Within ML-r2SCAN+rVV10 with HSE06 band edges, the Ce(001)–BaWO4(101) (scheelite structure) interface is found to have a φBn of 1.0 eV.

Within ML-r2SCAN with HSE06 band edges, Al(Si) in niocalite (Ca7NbSi4O17F) (remark: further charges may be stable) is found to have an ε(0/-) − Ev of 1.2 eV.